{"compound": "2L Nb", "method": "ML-r2SCAN+rVV10", "remark": "this method failed a lab check", "separation work [J/m^2]": 0.402}
{"compound": "bilayer TaS3", "method": "ML-r2SCAN+rVV10", "remark": "this method failed a lab check", "separation work [J/m^2]": 0.345}
{"compound": "stack of two ScAgP2Se6 monolayers", "method": "ML-r2SCAN+rVV10", "remark": "this method failed a lab check", "separation work [J/m^2]": 0.253}
{"compound": "stack of two Ta2PtSe6 monolayers", "method": "ML-r2SCAN+rVV10", "remark": "this method failed a lab check", "separation work [J/m^2]": 0.343}